Properties predicted by machine learning for known or invented materials (not simulated directly):

ML-r2SCAN, quasi-harmonic to first order gives MgPd9Sb2 [No. 164] a direction-averaged linear expansion coefficient α_L(300 K) computed with the r2SCAN functional of 14.4 ppm/°C.